Estimated by a model fitted to DFT

ML-estimated hybrid DFT (HSE06) gives the Ti_In–N_i pair in c-indium(III) oxide a binding energy E_b ((Ti_In-N_i)••• formed from Ti_In• + N_i••, positive = bound) of -0.39 eV.

ML-hybrid DFT (HSE06) predicts that the Fe_C–Li_i pair in 3C-silicon carbide has a binding energy E_b ((Fe_C-Li_i)• formed from Fe_C× + Li_i•, positive = bound) of 0.61 eV.

ML-hybrid DFT (HSE06) gives the P_Zr–F_i pair in ordered Hf0.5Zr0.5O2 (space group Pc) (an ordered alloy) a binding energy E_b (n-type limit, E_F = E_c, positive = bound) of 0.26 eV.

ML-hybrid DFT (HSE06) predicts that the Lu_Si–O_i pair in β-silicon nitride has a binding energy E_b ((Lu_Si-O_i)× formed from Lu_Si× + O_i×, positive = bound) of 1.21 eV.

ML-hybrid DFT (HSE06) gives the Nb_Hf–Fe_i pair in monoclinic hafnia (space group P2_1/c) a binding energy E_b ((Nb_Hf-Fe_i)•• formed from Nb_Hf• + Fe_i•, positive = bound) of -0.13 eV.

ML-estimated hybrid DFT (HSE06) predicts that the Al_Zn–Na_In pair in IGZO (space group P2/m) (an ordered alloy) has a binding energy E_b ((Al_Zn-Na_In)× formed from Al_Zn• + Na_In′, positive = bound) of 0.46 eV.

surrogate hybrid DFT (HSE06) gives the B_C–Te_C pair in cubic diamond (carbon) a binding energy E_b ((B_C-Te_C)′ formed from B_C′ + Te_C×, positive = bound) of 0.62 eV.

ML-hybrid DFT (HSE06) gives the Cl_O–O_i pair in α-aluminum oxide (space group R-3c) a binding energy E_b (E_F = E_v + E_g/2, positive = bound) of 1.16 eV.

ML-hybrid DFT (HSE06) gives Al on Ga's site next to Br on As's site in CuAu-I ordered InGaAs2 (space group P-4m2) (an ordered alloy) a binding energy E_b (n-type limit, E_F = E_c, positive = bound) of 0.02 eV.

ML-hybrid DFT (HSE06) gives the Cl_O–I_O pair in m-zirconium dioxide a binding energy E_b (E_F = E_v + E_g/2, positive = bound) of 0.3 eV.

surrogate hybrid DFT (HSE06) gives the S_N–Co_i pair in wurtzite gallium nitride (space group P6_3mc) a binding energy E_b (neutral defects, positive = bound) of -0.55 eV.

surrogate hybrid DFT (HSE06) predicts that the Hf_Ti–Sc_Ti pair in tetragonal STO has a binding energy E_b ((Hf_Ti-Sc_Ti)′ formed from Hf_Ti× + Sc_Ti′, positive = bound) of -0.17 eV.